Estimates from a network trained on simulations for real and hypothetical materials (not calculations):

With an ML model of a learned potential, we obtain for amorphous silicon lanthanum oxynitride (La/(Si+La) = 0.49, N/(N+O) = 0.06) a ρ of 4.59 g/cm^3. Calculations on monoclinic Al$_{4}$Ge$_{3}$O$_{12}$ [C2/c] with ML-r²SCAN yield a bulk modulus B$_{0}$ of 207 GPa. Calculations on monoclinic KCr(SeO$_{4}$)$_{2}$ [C2/m] with ML-r²SCAN and HSE06 yield an ε(0) of 6.9. Calculations on triclinic CsK$_{3}$Sc$_{4}$P$_{8}$O$_{32}$ [P1] with ML-r²SCAN+U yield a predicted band gap E$_{g}$ of 1.65 eV. With ML-r²SCAN+rVV10 with HSE06 band edges, we obtain for the GaN(11$\bar{2}$0)/Ta(110) interface an n-SBH of 0.89 eV. With ML-r²SCAN, we obtain for amorphous Co$_{0.53}$Y$_{0.3}$Al$_{0.05}$B$_{0.12}$ (remark: a learned potential made the glass) a formation energy of -0.07 eV per atom. With ML-r²SCAN, we obtain for a (210)-oriented tetragonal NiTcWO$_{6}$ surface [P$\bar{4}$2$_{1}$m] a surface energy σ of 1.32 J/m^2. With ML-r²SCAN, we obtain for HoCu₁₁Si [C2/m] a plasma energy of 4.87 eV. With ML-r²SCAN+rVV10, we obtain for a hexagonal Ti(0001)/monoclinic AlNbO$_{4}$(110) junction (remark: this method failed a lab check) a work of separation per unit area of 2.91 J/m^2. With ML-r²SCAN+rVV10, we obtain for tetragonal MnAl$_{4}$Zn$_{4}$TeS$_{10}$ [P4$_{1}$] (at 300 kelvin) a phonon thermal conductivity of the isotopically pure crystal of 8.1 W/m·K. With ML-RPBE, we obtain for the (001) surface of Sr2BiO4 [I41/acd] an E$_{ads}$ of OH (RPBE) of 0.53 eV. With ML-r²SCAN, we obtain for monoclinic RbSc$_{2}$Ti$_{3}$N$_{6}$ [Cm] a predicted band gap E$_{g}$ of 0.00 eV. With ML-r²SCAN, we obtain for amorphous SiO2/HfO2 with an oxide layer of 50% Nb and 50% Th (remark: a learned potential made the glass; this method failed a lab check; the HfO2 is largely crystalline) a threshold voltage shift ΔV$_{th}$ of -0.220 V. Calculations on hexagonal Ta$_{2}$CuC [P6$_{3}$/mmc] with ML-r²SCAN, quasi-harmonic to first order yield a direction-averaged linear expansion coefficient α$_{L}$(300 K) computed with the r2SCAN functional of 6.8 ppm/K. With ML-r²SCAN, we obtain for Ir$_{3}$Ti on a-ZrO$_{2}$ (remark: a learned potential made the glass; this method failed a lab check) an effective metal work function of 4.57 eV. With ML-r²SCAN+rVV10, we obtain for orthorhombic Sr$_{6}$U$_{2}$Sn$_{3}$Bi$_{2}$N$_{6}$ [Cmc2$_{1}$] a plasma energy of 1.21 eV. With ML-r²SCAN, we obtain for tetragonal LaAl$_{2}$Ir$_{4}$ [I4/mmm] a plasma energy of 3.99 eV. Calculations on hexagonal Cs$_{5}$NaAs$_{2}$ [P6$_{3}$/mmc] with ML-r²SCAN (remark: without LO-TO splitting) yield an ω$_{max}$(Γ) of 187 cm^-1. With ML-HSE06, we obtain for monoclinic NaVO$_{3}$ [Cm] (remark: without LO-TO splitting) an ω$_{max}$(Γ) of 997 cm^-1. With ML-r²SCAN, we obtain for TiV2Zn6O9 [P-6m2] an enthalpy of formation of -1.93 eV per atom. Calculations on a dilute Cu solute in hexagonal Mg [P6$_{3}$/mmc] with ML-r²SCAN yield a dissolution energy from the elemental solute of 0.34 eV. With ML-r²SCAN, we obtain for YCoSn2 [P21/m] a bulk modulus B$_{0}$ of 81 GPa. With ML-r²SCAN with HSE06 band edges, we obtain for N$_{\mathrm{O}}$ in orthorhombic Na$_{4}$GeO$_{4}$ [Cmcm] (remark: further charges may be stable) an E(+/0) - E$_{VBM}$ of 1.18 eV. With ML-HSE06, we obtain for MgRuRh₂ [Fm-3m] a predicted band gap E$_{g}$ of 0.00 eV. With ML-r²SCAN, we obtain for a (01$\bar{1}$2)-oriented rhombohedral Be$_{3}$AlN$_{3}$ surface [R$\bar{3}$] an ionization potential of 4.98 eV. Calculations on a cubic Au(111)/orthorhombic CaNb$_{2}$O$_{6}$(100) junction with ML-r²SCAN+rVV10 (remark: this method failed a lab check) yield a work of separation per unit area of 0.57 J/m^2. With ML-r²SCAN, we obtain for a dilute Ru solute in cubic Ta [Im$\bar{3}$m] a dissolution energy from the elemental solute of -1.34 eV. With ML-r²SCAN, we obtain for a dilute W solute in fcc Pd a dissolution energy from the elemental solute of -0.84 eV. With ML-r²SCAN, we obtain for a (100)-oriented tetragonal VSnBO$_{6}$ surface [I$\bar{4}$] an ionization potential of 8.35 eV. With ML-r²SCAN+rVV10, we obtain for a (10$\bar{1}$0)-oriented hexagonal ZnAl$_{2}$O$_{4}$ surface [P6$_{3}$mc] a surface energy σ of 1.98 J/m^2. With ML-r²SCAN, we obtain for monoclinic Mg$_{2}$ZrTiN$_{4}$ [P2/m] an ion-clamped dielectric constant of 8.9. Calculations on Ba2CaUO6 [C2/m] with ML-HSE06 yield a predicted band gap E$_{g}$ of 4.15 eV.